Approximate values: calculated results with some random noise added.

The approximate r2SCAN+rVV10 value of the work per unit area to rigidly separate the interface for the TiN(100)/Bi2Te3 monolayer contact is 0.71 J/m2.
The table lists the approximate DFT (r2SCAN) segregation energy E_seg from the GaAs interior for the Al0.25Ga0.75As/GaAs(001) heterojunction with an interfacial Te_As defect (1.56×10¹⁴ per cm²) as about -0.01 eV.
With the approximate hybrid DFT (HSE06) functional, the charge-state transition level (+1/+3) under the CBM for the nitrogen-vacancy pair (N(As)–Vac(As)) in zinc-blende gallium arsenide (F-43m) (remark: N_As–v_As can rearrange into a lower defect) works out to about 1.26 eV.
Modelling N in Au at 650 K with approximate DFT (r2SCAN), one finds that the free energy of grain boundary segregation is -0.57 eV.
The segregation energy relative to bulk germanium that approximate DFT (r2SCAN) assigns to the bromine interstitial defect at the interface formed by Si0.5Ge0.5 on the (001) face of germanium (1.55×10¹⁴ per cm²) (remark: the alloy is an ordered stand-in) is -0.11 eV.
Density functional theory with approximate DFT (r2SCAN) puts the charge-state transition level (-1/0) referenced to the VBM for a substitutional aluminum impurity at the hafnium site (Al(Hf)) in ordered Hf0.5Zr0.5O2 (Pc, an ordered alloy) at 1.04 eV.
Next is the Si0.75Ge0.25/Si(110) heterostructure with an interfacial Ge or Si atom replaced by Pb (1.19×10¹⁴ per cm²) (remark: the alloy is an ordered stand-in), where approximate hybrid DFT (HSE06) puts the segregation energy E_seg from the Si0.75Ge0.25 interior at 0.01 eV.
Density functional theory with approximate r2SCAN (VASP, unrelaxed, k points: 4, spin orbit: False) puts the ΔSBH for electrons for the Sn-for-Si substitution at plane 4, site 3 (4-fold coordinated by Si) in a-Mo0.33Si0.67-on-Si contact sample 2 at about 0.08 eV.
Turning to the germanium-tellurium pair (Ge(Si)–Te(Si)) in diamond cubic silicon, the approximate DFT (r2SCAN) relative energy of the most stable configuration found at 4.52 Å separation (q = +2, closest pair set to zero) amounts to about 0.3 eV.
We consider vacancy-assisted diffusion of substitutional fluorine on oxygen sites in bixbyite scandium oxide (charge state +1) (remark: At the highest saddle the closed shell isn't the lowest electronic state), for which the approximate DFT (r2SCAN) migration barrier for 3D percolation is 2.5 eV.
As for Si migration by the vacancy mechanism in Cu (Fm-3m, fcc, on Cu's site, paired with a vacancy of Cu), the energy required to form a vacancy with approximate DFT (r2SCAN) comes out at 1.4 eV.
The approximate hybrid DFT (HSE06) prediction for the migration barrier for 3D percolation of boron diffusing interstitially in ordered zinc-blende Si0.5Ge0.5 (charge state +1) is 0.72 eV.
The predicted segregation energy relative to bulk silicon for the Si0.75Ge0.25/Si(110) heterostructure with an interfacial Ge or Si atom replaced by As (0.6×10¹⁴ per cm²) (remark: the alloy is an ordered stand-in), using approximate DFT (r2SCAN), is about -0.04 eV.
Turning to the germanium-nitrogen pair (Ge(Ga)–N(O)) in β-gallium oxide, the approximate hybrid DFT (HSE06) charge-state transition level (0/+1) referenced to the VBM amounts to about 1.75 eV.
When the aluminum-nitrogen pair (Al(Si)–N(O)) in Si2N2O (disilicon dinitride oxide) (Cmc2_1) is treated with approximate hybrid DFT (HSE06), the binding energy (neutral pair from neutral constituents, positive = bound) is -0.12 eV.
